# Neural-network predictions for real and hypothetical materials (not first-principles results)

* MgBa<sub>2</sub>SbAs (space group Cmc2<sub>1</sub>, #36): ML-r2SCAN+rVV10 shifted to the HSE06 gap ideal solar conversion efficiency of a 0.5 micron thick PV cell without phonon-assisted absorption 24.9 %
* Al<sub>8</sub>H<sub>16</sub>N<sub>4</sub>S<sub>2</sub> (space group C2/c, #15): ML-r2SCAN+rVV10 shifted to the HSE06 gap ideal solar conversion efficiency of a 0.5 micron thick PV cell without phonon-assisted absorption 0.0 %
* FeNaBr<sub>3</sub> (space group R3c, #161): ML-r2SCAN+rVV10 shifted to the HSE06 gap ideal solar conversion efficiency of a 0.5 micron thick PV cell without phonon-assisted absorption 0.4 %
* Si4H4N2O10Al4Zn (space group Cmcm): ML-r2SCAN+rVV10 shifted to the HSE06 gap ideal solar conversion efficiency of a 0.5 micron thick PV cell without phonon-assisted absorption 0.0 %
* Al<sub>2</sub>Sr<sub>2</sub>CaN<sub>4</sub> (space group P6<sub>3</sub>22, #182): ML-r2SCAN shifted to the HSE06 gap ideal solar conversion efficiency of a 0.5 micron thick PV cell without phonon-assisted absorption 3.6 %
* C<sub>7</sub>H<sub>9</sub>CuNO<sub>7</sub>P<sub>2</sub> (space group P-1, #2): ML-r2SCAN+rVV10 shifted to the HSE06 gap ideal solar conversion efficiency of a 0.5 micron thick PV cell without phonon-assisted absorption 0.2 %
* Zn3WO6 (space group I-42m): ML-r2SCAN+rVV10 shifted to the HSE06 gap ideal solar conversion efficiency of a 0.5 micron thick PV cell without phonon-assisted absorption 0.1 %
* CrIn<sub>2</sub>BiO<sub>6</sub> (space group R3, #146): ML-r2SCAN+U shifted to the HSE06 gap ideal solar conversion efficiency of a 0.5 micron thick PV cell without phonon-assisted absorption 1.0 %